## ZrCo12B6 (R-3m)
ML-r2SCAN results
vm: 4.40 km/s